Approximate values from a learned model for real and hypothetical materials.

Within ML-DFT (r2SCAN), Ca4LaNbBi2O11 (Pca21) (remark: without LO-TO splitting) is found to have a highest optical phonon frequency at Γ of 745 cm-1.

Within ML-r2SCANh, YGeVO6 (#147) (remark: without LO-TO splitting) is found to have a highest optical phonon frequency at Γ of 789 cm-1.

Within ML-r2SCAN+rVV10, Ba3Ca15Te12P4S16 (#2) (remark: without LO-TO splitting) is found to have a highest optical phonon frequency at Γ of 489 cm-1.

Within ML-DFT (r2SCAN), TlSbBrF3 (I-42m) (remark: without LO-TO splitting) is found to have a highest optical phonon frequency at Γ of 496 cm-1.